Estimated by a model fitted to DFT

estimated r2SCAN+rVV10 run on F-43m ScAuSn(110) on Fd-3m Si(100) finished: work of separation = 2.31 J/m²